ML estimates for known or invented materials (not calculations)

We ran ML-DFT-r2SCAN on Y2Ga3 (space group #139) and found that its centroid of the phonon DOS is 131 cm⁻¹.
We ran ML-DFT-r2SCAN on zinc-blende manganese telluride and found that its centroid of the phonon DOS is 125 cm⁻¹.
When Hg3CdSe4 (space group Pmn21) is calculated with ML-r²SCAN+rVV10, the centroid of the phonon DOS is 104 cm⁻¹.
We ran ML-DFT-r2SCAN on LuB3O6 (space group #29) and found that its centroid of the phonon DOS is 628 cm⁻¹.
We ran ML-r²SCAN+rVV10 on Pr7DyO8F8 (space group #31) and found that its centroid of the phonon DOS is 267 cm⁻¹.
When YRhO3 (space group Pnma) is calculated with ML-DFT-r2SCAN, the centroid of the phonon DOS is 352 cm⁻¹.
When ZnInSe2 (space group #122) is calculated with ML-DFT-r2SCAN, the centroid of the phonon DOS is 128 cm⁻¹.
We ran ML-DFT-r2SCAN on Na3Nd4Be16P3O31 (space group #58) and found that its centroid of the phonon DOS is 528 cm⁻¹.
We ran ML-DFT-r2SCAN on Ba6Li3La9Fe8Si3S36 (space group #2) and found that its centroid of the phonon DOS is 198 cm⁻¹.
We ran ML-DFT-r2SCAN on niobium diantimonide (NbSb2) (space group #139) and found that its centroid of the phonon DOS is 145 cm⁻¹.
We ran ML-DFT-r2SCAN on KGdMo2O8 (space group P2/c) and found that its centroid of the phonon DOS is 361 cm⁻¹.
When Y2TePb2O7 (space group #62) is calculated with ML-DFT-r2SCAN, the centroid of the phonon DOS is 285 cm⁻¹.
We ran ML-r²SCAN+rVV10 on K2SeO3 (space group #166) and found that its centroid of the phonon DOS is 269 cm⁻¹.
We ran ML-DFT-r2SCAN on Rb3KMo2O8 (space group #6) and found that its centroid of the phonon DOS is 292 cm⁻¹.
When Nd5Tl2Te2 (space group #64) is calculated with ML-r²SCAN+rVV10, the centroid of the phonon DOS is 88 cm⁻¹.
We ran ML-DFT-r2SCAN on Na2GeSe3 (space group #14) and found that its centroid of the phonon DOS is 140 cm⁻¹.
When ZnGaScF6 (space group #149) is calculated with ML-DFT-r2SCAN, the centroid of the phonon DOS is 235 cm⁻¹.
When NiPd2Zn (space group #123) is calculated with ML-DFT-r2SCAN, the centroid of the phonon DOS is 154 cm⁻¹.
We ran ML-DFT-r2SCAN on Nb2SiS4F3 (space group #107) and found that its centroid of the phonon DOS is 287 cm⁻¹.
When K3PO3S (space group R3c) is calculated with ML-DFT-r2SCAN, the centroid of the phonon DOS is 316 cm⁻¹.
We ran ML-r²SCAN+rVV10 on Al4GeSe3S (space group P1) and found that its centroid of the phonon DOS is 232 cm⁻¹.
When La3SeS3 (space group #148) is calculated with ML-r²SCAN+rVV10, the centroid of the phonon DOS is 156 cm⁻¹.
When MoMnP (space group #62) is calculated with ML-DFT-r2SCAN, the centroid of the phonon DOS is 251 cm⁻¹.
We ran ML-DFT-r2SCAN on Ca4Al3Si3O12 (space group #218) and found that its centroid of the phonon DOS is 435 cm⁻¹.